Calculated results with some random noise added

approximate HSE06 gives Al on Hf's site next to N on O's site in o-HfO2 (Pca21) a charge-conserving binding energy for Al_Hf(-1) + N_O(+2) → Al_Hf–N_O(+1) of 1.78 eV.